A fitted model's guesses (not first-principles results)

crystal; space group; system; theory; remark; (+1/0) thermodynamic transition level above the valence band edge [eV]
BGaAs₂; I-42d; As(B) center; ML-DD-RSH-CAM; further charges may be stable; 0.93
Mg₄As₆N₁₂S; Cmce; Vac(N) center; ML-DD-RSH-CAM; further charges may be stable; 2.93
AgGaS2; Pna21; Sr on Ag's site; ML-r2SCAN with HSE06 band edges; further charges may be stable; 2.36
La₂SrAs₄; Fdd2; Ge(As) center; ML-r2SCAN+rVV10 with HSE06 band edges; further charges may be stable; 0.19
MgBeSc₂O₅; Pbam; Scᵢ center; ML-r2SCAN with HSE06 band edges; further charges may be stable; 5.33
β-dimagnesium silicide; -; Sc(Mg) center; ML-DFT-HSE06; further charges may be stable; 0.55
KTlS; P21/m; Cl on S's site; ML-DD-RSH-CAM; further charges may be stable; 2.24
Pb3ZrTi2O9; Pmm2; As on Pb's site; ML-DFT-HSE06; further charges may be stable; 2.83
BaPd2S4; P21/m; F on S's site; ML-DD-RSH-CAM; further charges may be stable; 0.35
CaTiO₃ (calcium titanium trioxide); P2₁/c; Oᵢ center; ML-DFT-HSE06; further charges may be stable; 1.18
Mg₂P₂Se₇; P4/mnc; Hᵢ center; ML-DFT-HSE06; further charges may be stable; 1.32
PbSi₂O₆; C2/m; Vac(Si) center; ML-r2SCAN with HSE06 band edges; further charges may be stable; 1.45
Ga₂TeS₄; I4/m; I(S) center; ML-DFT-HSE06; further charges may be stable; 1.65
Y₆CrGa₄O₁₈; C2; Yᵢ center; ML-r2SCAN with HSE06 band edges; further charges may be stable; 2.03
CsYCdSe₃; Cmcm; Cs(Cd) center; ML-DFT-HSE06; further charges may be stable; 0.74
SnGeO₄; I4₁md; Hᵢ center; ML-DD-RSH-CAM; further charges may be stable; 4.31